# Neural-network predictions

When Co1 La1 O7 P3 in Cmme, no. 67 (T = 300 K) is calculated with ML-r2SCAN+U, the C_v-weighted anharmonic phonon linewidth as % of frequency is 3.28. When H5 K1 Na1 P1 Sr1 Zn2 in P1, no. 1 is calculated with ML-r2SCAN + spin-orbit coupling, the valence-band linear Rashba/Dresselhaus spin-splitting coefficient is 0.1040 eV Å. When Ba1 Ca1 Mg1 Ni1 O4 in Cc, no. 9 is calculated with ML-r2SCAN+U shifted to the HSE06 gap, the n_∞ is 1.89. When Nb2 O7 Sn2 in P2/c, no. 13 is calculated with ML-DFT (r2SCAN), the max. polar LO freq. is 909 1/cm. We ran ML-DFT (r2SCAN) on LiNaF2 in R-3m and found that its hole eff. mass (ab plane) is 5.8 m0. We ran ML-r2SCAN+rVV10 on Cu1 Rb1 Te4 W1 in I-4, no. 82 and found that its average volume per atom is 33.8 A^3/atom. We ran ML-r2SCAN+rVV10 on Ag3 Pt2 Sc3 in P-62m, no. 189 and found that its average volume per atom is 18.7 A^3/atom. We ran ML-r2SCAN + spin-orbit coupling on Ca1 O4 Ru1 in I41/amd, no. 141 and found that its valence-band spin splitting is 0.00 meV.